Calculated results with some random noise added

Calculations on the Ge_Ga–Zn_Ga center in monoclinic Ga2O3 with approximate HSE06 yield a binding energy (positive if they attract) (Ge_Ga(+1) + Zn_Ga(0) → Ge_Ga–Zn_Ga(+1)) of 0.11 eV. With approximate HSE06, we obtain for the Mg_Al–O_N center in wurtzite AlN a binding energy (positive if they attract) (Mg_Al(0) + O_N(+1) → Mg_Al–O_N(+1)) of 0.6 eV. With approximate HSE06, we obtain for Li on Ga's site next to interstitial H in wurtzite GaN in P63mc a binding energy (positive if they attract) (Li_Ga(-2) + H_i(+1) → Li_Ga–H_i(-1)) of 2.97 eV. With approximate HSE06, we obtain for the Cl_O–N_O center in B4 ZnO a binding energy (positive if they attract) (Cl_O(+1) + N_O(-1) → Cl_O–N_O(0)) of 0.38 eV. Calculations on the In_Hf–F_i center in baddeleyite-type HfO2 with approximate HSE06 (remark: In_Hf–F_i(0) can rearrange into a lower defect; the host may rearrange around In_Hf–F_i(0); In_Hf–F_i can rearrange into a lower defect; the host may rearrange around F_i(0); F_i can rearrange into a lower defect) yield a binding energy (positive if they attract) (between neutral defects) of 1.49 eV. Calculations on the H_i–H_i center in corundum (Al2O3) with approximate HSE06 (remark: a lower state of H_i–H_i(+3) may be missing) yield a binding energy (positive if they attract) (Fermi level at the valence band's top) of 0.15 eV. Calculations on the H_i–H_i center in c-Si with approximate HSE06 yield a binding energy (positive if they attract) (between neutral defects) of 2.17 eV.